K2Rb2UTe4 (space group C2/m)
functional: ML-r²SCAN+rVV10
energy separation to the next valence band of the same spin: 0.160 eV

Sb6CrY (space group Cmmm)
functional: ML-r2SCAN meta-GGA
spin polarization at the Fermi level: 5 %